Machine-learning estimates (not first-principles results):

Crystal  Symmetry  Case  Theory  Remark  Result
Ca$_4$Nb$_{10}$O$_{35}$Sr$_6$  P6$_3$/m, #176  -  ML-GGA-PBEsol  without LO-TO splitting  top optical phonon 869 cm⁻¹
HgSe$_5$Zn$_4$  R3m, #160  Zn–Hg antisite pair, charge: 0  ML-r2SCAN+rVV10  -  energy to exchange two nearby atoms -0.2 eV
amorphous SiO$_2$-Sc$_2$O$_3$-Ta$_2$O$_5$ (30.1 mol% Sc$_2$O$_3$ and 6.8 mol% Ta$_2$O$_5$, balance SiO$_2$)  -  -  ML-r²SCAN  a learned potential made the glass  estimated gap with tail states 4.2 eV
CoFe$_3$O$_7$Pt  P2$_1$/c, #14  calculated at 300 K  ML-r2SCAN+U  -  isotopically pure lattice thermal conductivity 12 W/(m K)
barium yttrium oxide  Pnma, #62  -  ML-r2SCAN, quasi-harmonic to first order  -  mean linear thermal expansion at 300 K by r2SCAN 10 10⁻⁶/K
fcc indium  -  dilute limit of Au doping  ML-r²SCAN  -  heat of solution from its element 0.0 eV
Ba2RhPtGa6  R-3m  -  ML-r²SCAN  -  shear modulus 38 GPa
Sc(0001) deposited on LiNbO$_3$(11$\bar{2}$0) (lithium niobate structure)  -  -  ML-r2SCAN+rVV10  this method failed a lab check  work of separation 3.4 J/m²